Estimates, from a fitted model

Columns: ML-estimated band gap E_g [eV]; ML-estimated dielectric constant; ML-estimated Young's modulus [GPa]; ML-estimated melting point [K]; ML-estimated volume per atom [Å³]
SrSb2O4 = 3.3, 10, 45.7, 1114, 18.3
Li0.01Ag1.99WS4 = 2.1, 6.8, 23.3, 832, 24
SrRh2O4 = 1.7, 12, 179, 1862, 11.6
RbPr0.9La0.1S2 (R-3m) = 3.5, 12, 62, 1759, 30
Ca0.97Ba0.03Rh2O4 (Pnma, no. 62) = 1.7, 13, 212, 1889, 10.7
KScSe1.98S0.02O6 (Pnma, no. 62) = 5.4, 9, 51, 1120, 15.7
Cd0.99Co0.01S = 2.5, 9, 47.8, 1657, 25
OS = 3.5, 4.3, 16.5, 289, 19.5
Ba2AgGe3 (Fddd, no. 70) = 0.29, 23, 68, 1297, 28
Ba2BiAlSe5 = 1.9, 21, 53, 1277, 30
Rb2Ca2Bi2Sb2S9 = 1.5, 35, 44.9, 1095, 27
Na3Mg2NF4 = 5.3, 7.7, 107, 1306, 12.3
Li2MgSi = 1.0, 20, 83, 1174, 16.8
Cl4Cs0.98GaRb0.02 = 6.1, 5.0, 13.3, 578, 33
SrCu4GeS6 = 1.9, 10, 78, 1239, 19.3
K2MgSnSe3S = 2.5, 9, 30.1, 1058, 28